Estimates, from a fitted model

Columns: ML-estimated bulk modulus B [GPa]; ML-estimated tensile modulus [GPa]; ML-estimated atomic volume [Å³/atom]; ML-estimated thermal conductivity [W/(cm K)]
CoSi0.9Cu0.1 is 198 264 11.31 0.22
Ce<sub>2</sub>Ni<sub>3</sub>Sn<sub>5</sub> is 90 112 21.2 0.12
I2O7 [C2/c] is 28.5 57 14.37 0.056
DyMgH<sub>3</sub>SO<sub>7</sub> is 71 95 9.99 0.016
P<sub>2.47</sub>Co<sub>2</sub>Sn<sub>0.53</sub> is 161 243 13.48 0.056
AlTe is 27.9 37.1 29.4 0.079
VS<sub>4</sub>Rh [P-3m1] is 52 75 17.42 0.09
Fe<sub>0.56</sub>Bi<sub>0.44</sub>PO<sub>4</sub> is 77 115 12.50 0.031